{"compound": "amorphous Al79Be19Ti2 oxynitride with 15% N", "method": "an ML model of a learned potential", "density [g/cm³]": 2.95}
{"compound": "amorphous Ga28As33Te10Se29 (at.%)", "method": "an ML model of a learned potential", "density [g/cm³]": 4.73}
{"compound": "amorphous Ge5Si6Te46Se6S37 (at.%)", "method": "an ML model of a learned potential", "density [g/cm³]": 4.17}
{"compound": "amorphous Ge17As17Se66 (at.%)", "method": "an ML model of a learned potential", "density [g/cm³]": 4.02}